An interstitial Na atom in monoclinic Mg3 O4 Zn1 in #8 was studied in an ML model of the study of a defect (r2SCAN, against HSE06's band edges) (remark: further charges may be stable), where its ΔHf of the defect at EF = E_VBM + Eg/2 in its most favorable growth limit equals 1.16 eV.
O on Te's site in As2Te2Se in R-3m was studied in an ML model of the study of a defect (r2SCAN+rVV10, against HSE06's band edges) (remark: further charges may be stable), where its ΔHf of the defect at EF = E_VBM + Eg/2 in its most favorable growth limit equals 1.08 eV.